Estimated by a model fitted to DFT

Calculations on the Th(100) (Fm3̄m)/ThRh₃(100) (Pm3̄m) interface with ML-estimated r²SCAN+rVV10 yield a work of separation (WoS) of 4.86 J m-2.